Learned estimates of DFT results for materials that may not exist (not calculations)

Calculations on Mn5Ge3O12 (space group I4_1/a) with ML-r2SCAN+U and HSE06 yield an elastic constant (C33) of 265 GPa.